These calculated values have been blurred a little, so none is exact

Q: What does approximate r2SCAN give for interstitial In diffusion in polar orthorhombic hafnium oxide (space group Pca21, orthorhombic) (+1 charge state)?
A: The [0 0 1] migration barrier is 1.33 eV.